Machine-learning estimates for materials that may not exist

[ML-r²SCAN] V14CrFe2RuRh [No. 6]: shear modulus = 86 GPa